(01-12)-oriented RuGa surface (#166) / an ML model of the study of adsorption in HSE06+D4 (starting from r²SCAN's structures) / adsorption energy of O by HSE06+D4 0.22 eV
(001)-oriented CsZnTe surface (#129) / an ML model of the study of adsorption in HSE06+D4 (starting from r²SCAN's structures) / adsorption energy of Cl by HSE06+D4 -1.39 eV